These notes report only estimates from a machine-learned model of what the named methods would give, not calculations or measurements. Some random noise has been added.

The entry for the Ag(001)-on-V2C(110) (ζ-Fe2N structure) interface carrying an amount of Si equivalent to 1.11 ML (remark: this method has passed no lab check, and failed one on pairs that react) records the surrogate r2SCAN+rVV10 interfacial work of separation as 2.1 J/m².
For the Cl_i defect and interstitial Co on neighbouring sites in zinc-blende ZnSe, we find the surrogate HSE06 neutral binding energy (referenced to the two isolated neutral defects, positive if pairing is favoured) to be about 2.8 eV.
With the surrogate HSE06 functional, the pair binding energy for a single As atom replacing Al with one Si atom in place of a host O atom as its nearest neighbour in θ-Al2O3 (remark: all defects neutral) works out to 4.2 eV.
Turning to the TiN(001)/molybdenum disilicide-type MoSi2(001) interface with 2.4e14 atoms/cm² of Cr (remark: this method has passed no lab check, and failed one on pairs that react), the surrogate r2SCAN+rVV10 relaxed separation energy per unit area amounts to 2.5 J/m².
Our surrogate r2SCAN estimate of the interfacial segregation energy for Te on the Si sublattice in the interfacial region of amorphous HfSiO4/Si(001) (remark: an idealized interface; a learned potential made the glass) is about -0.7 eV.
